Estimated by a model fitted to DFT

* TbAs (100) (Fm-3m) with a NbN (10-10) (P-6m2) overlayer: ML-estimated r²SCAN+rVV10 separation work 1.4 J/m2
* Cu (111) (Fm-3m) with a NiMnSb (111) (F-43m) overlayer: ML-estimated r²SCAN+rVV10 separation work 2.8 J/m2
* wolframite-type InTaO4 (−111)/NiAl (110) interface: ML-estimated r²SCAN+rVV10 (remark: this method failed a lab check: a work of adhesion's change between two substrates) ideal work of separation (W_sep) 1.3 J/m2
* K2Te (111) (Fm-3m) with a ThP (100) (Fm-3m) overlayer: ML-estimated r²SCAN+rVV10 (remark: this method failed a lab check: work of separation) separation work 0.3 J/m2
* NbP (101) (I4_1md) with a Zr5Si3 (10-11) (P6_3/mcm) overlayer: ML-estimated r²SCAN+rVV10 separation work 3.6 J/m2
* ZnCN2 (110) (I-42d) with an Ir (111) (Fm-3m) overlayer: ML-estimated r²SCAN+rVV10 (remark: this method failed a lab check: work of separation) separation work 1 J/m2
* TaO2 (110) (P4_2/mnm) with a Mo3Ge (100) (Pm-3n) overlayer: ML-estimated r²SCAN+rVV10 separation work 2.4 J/m2
* Pnma Ni3B(010) on Fm-3m ZrC(100): ML-estimated r²SCAN+rVV10 separation work 3.6 J/m2
* KSnAs (10-10) (P6_3mc) with a LaAsTe (001) (Pnma) overlayer: ML-estimated r²SCAN+rVV10 separation work 0.7 J/m2
* P4/nmm Ba2OTe(001) on Pbcn MgNb2O6(110): ML-estimated r²SCAN+rVV10 separation work 0.7 J/m2
* SrCaGe (100) (Pnma) with a ZrRu (110) (Pm-3m) overlayer: ML-estimated r²SCAN+rVV10 (remark: this method failed a lab check: work of separation) separation work 1.6 J/m2
* RbHoO2 (0001) (R-3m) with a BaI2 (001) (Pnma) overlayer: ML-estimated r²SCAN+rVV10 separation work 0.2 J/m2
* HfO2 (001) (P4_2/nmc) with a MgSc2S4 (100) (Fd-3m) overlayer: ML-estimated r²SCAN+rVV10 separation work 1.1 J/m2
* I4/mmm Bi2O2Se(101) on C2/c GdNbO4(22-1): ML-estimated r²SCAN+rVV10 separation work 0.5 J/m2
* PdCoO2 (0001) (R-3m) with a MoN (11-20) (P6_3mc) overlayer: ML-estimated r²SCAN+rVV10 separation work 4.4 J/m2
* Ga2O3 (100) (C2/m) with an InPS4 (100) (I-4) overlayer: ML-estimated r²SCAN+rVV10 separation work 0.2 J/m2
* NdSe (100) (Fm-3m) with a RuO2 (100) (P4_2/mnm) overlayer: ML-estimated r²SCAN+rVV10 separation work 2.9 J/m2
* P63/mmc Ho(10-10) on Pm-3m SrHg(110): ML-estimated r²SCAN+rVV10 separation work 1.7 J/m2
* SnO2 (100) (P4_2/mnm) with a ThTe (110) (Pm-3m) overlayer: ML-estimated r²SCAN+rVV10 (remark: this method failed a lab check: work of separation) separation work 3.2 J/m2
* C2/c Cu6Sn5(110) on P63/mmc Co(0001): ML-estimated r²SCAN+rVV10 separation work 2.6 J/m2
* P21/c NdS2(010) on R-3m Ba2NF(10-14): ML-estimated r²SCAN+rVV10 separation work 1.2 J/m2
* Mo (100) (Im-3m) with a Pt2Si3 (10-10) (P6_3/mmc) overlayer: ML-estimated r²SCAN+rVV10 separation work 4.5 J/m2
* SrMg2Sb2 (10-11) (P-3m1) with a MgF2 (100) (P4_2/mnm) overlayer: ML-estimated r²SCAN+rVV10 separation work 0.5 J/m2
* P63/mmc Co(10-11) on Pnma SrCaGe(100): ML-estimated r²SCAN+rVV10 (remark: this method failed a lab check: work of separation) separation work 1.6 J/m2